Approximate values from a learned model for materials that may not exist (not simulated directly)

When the CsCuO(010)/CaGa4O7(100) interface is calculated with ML-r²SCAN+rVV10 (remark: this method failed a lab check), the work of separation per unit area is 1.1 J/m2.
We ran ML-r2SCAN on the LaCuGa(10-10) surface (P-62m) and found that its WF is 2.5 eV.
When the indium(110)/SmRh(110) interface is calculated with ML-r²SCAN+rVV10 (remark: this method failed a lab check), the work of separation per unit area is 2.1 J/m2.
When the NiMnSb(100)/SrZn2As2(0001) interface is calculated with ML-r²SCAN+rVV10 (remark: this method failed a lab check), the work of separation per unit area is 2.0 J/m2.
When CaNi3(GeO3)4 (R32) is calculated with ML-r²SCAN+U and HSE06, the high-frequency dielectric constant ε∞ is 3.7.
We ran ML-r2SCAN on V3FeB5 (Cmcm) and found that its ρ(300 K) is 23 μΩ-cm.
We ran ML-r²SCAN+rVV10 on a two-layer Re3TeCl7 slab (remark: this method failed a lab check) and found that its separation energy per unit area is 0.24 J/m2.
When Nb3Te4 (R3) is calculated with ML-r²SCAN, quasi-harmonic to first order, the αV/3 at 300 K (r2SCAN) is 10 ppm/K.
We ran ML-r2SCAN on amorphous In69Ga27Fe4 oxide (remark: a learned potential made the glass) and found that its dielectric constant κ (static) is 15.
We ran ML-r2SCAN on Sr3Al2N4 (C2/c) and found that its rigidity modulus is 58 GPa.
We ran ML-r²SCAN with HSE06 band edges on ScPt3 on SiGe(001) (remark: this method failed a lab check) and found that its ΦBn is 0.7 eV.
We ran ML-r²SCAN with HSE06 band edges on Ni3Si on AlGaAs2(001) (remark: this method failed a lab check) and found that its ΦBn is 0.9 eV.
We ran ML-BEEF-vdW, on RPBE's structures on the LaNiCr(101) surface (Pnma) and found that its CO adsorption energy (BEEF-vdW) is -2.1 eV.
We ran ML-HSE06 on the ordered Mg0.5Cd0.5Se(010) surface (Pmc21) (from the bulk band edges) and found that its valence band maximum below the vacuum level is 6.7 eV.
We ran ML-r²SCAN+rVV10 with HSE06 band edges on CaTl2O4(100) (I41/a) with a zinc tin phosphide (110) overlayer and found that its valence band discontinuity ΔEv (positive if higher in ZnSnP2) is 1.6 eV.
When glassy Al2O3–Ta2O5–TiO2 (62.8 mol% Al2O3, 14.2 mol% Ta2O5, 23 mol% TiO2) is calculated with ML-r²SCAN+rVV10 (remark: a learned potential made the glass), the elastic modulus (E) is 144 GPa.